Estimates, from a fitted model

For each compound: ML-estimated melting temperature [K]; ML-estimated Young's modulus [GPa]; ML-estimated formation enthalpy [eV atom⁻¹]
AlGe2 (aluminum germanide) 765 91 -0.05
K-Al compound KAl3 947 56 -0.09
AlF4 (aluminum fluoride) 668 104 -3.28
MoI6 (molybdenum iodide) 509 16.7 -0.17
CdBr 699 23.7 -0.80
Rb3SmF6 1265 35.5 -3.50
KNbI6 (potassium niobium iodide) 651 14.2 -0.77
Sm6Hf6Si2O25 2221 214 -3.77
La-Mn compound LaMn 1139 44.7 -0.01
Bi2Ce3Se2 (bismuth cerium selenide) (C2/m, no. 12) 1788 77 -1.58
chalcopyrite BeGeAs2 1394 128 -0.21
TeF6 262 18.2 -2.07
TeCo 1293 113 -0.20
HCSeN 369 13.5 0.26
P2C 867 92 0.19
WF5 501 32.7 -2.57
Rb3PrBr6 (rubidium praseodymium bromide) 975 16.1 -2.12
YBTe3 1215 39.0 -0.72
La0.98Ce0.02H0.92Ni2 1238 81 -0.39
RbCoBr3 (rubidium cobalt bromide) 777 19.5 -1.28
Li0.2CdP1.98Si0.02 1054 69 -0.25
Eu2PCl 1628 60 -1.99
GeS3O11 584 49.1 -1.43
Eu-Ni compound EuNi 1068 50.0 -0.21